Surrogate-model predictions

cubic SrHg(111)/hexagonal ZrB$_{2}$(10$\bar{1}$1) interface
functional: ML-predicted r²SCAN+rVV10
work of separation: 1.8 J m-2

cubic TiN(100)/rock-salt TbAs(100) interface
functional: ML-predicted r²SCAN+rVV10
work of separation: 1.1 J m-2

P4/mmm FePd(101) on Pm-3n Mo3Si(111)
functional: ML-predicted r²SCAN+rVV10
work of separation: 4 J m-2

cubic HoTl(100)/cubic NbO(100) interface
functional: ML-predicted r²SCAN+rVV10
work of separation: 3.1 J m-2

orthorhombic TiSi(210)/bcc Ta(100) interface
functional: ML-predicted r²SCAN+rVV10
work of separation: 3.6 J m-2

cubic V$_{3}$Ge(100)/tetragonal TaP(001) interface
functional: ML-predicted r²SCAN+rVV10
work of separation: 5.5 J m-2

orthorhombic Ag$_{3}$Sn(001)/trigonal CaO$_{2}$H$_{2}$(0001) interface
functional: ML-predicted r²SCAN+rVV10
remark: this method failed a lab check: work of separation
work of separation: 0.4 J m-2

orthorhombic ThSe$_{2}$(001)/orthorhombic Sr$_{3}$As$_{4}$(010) interface
functional: ML-predicted r²SCAN+rVV10
work of separation: 1 J m-2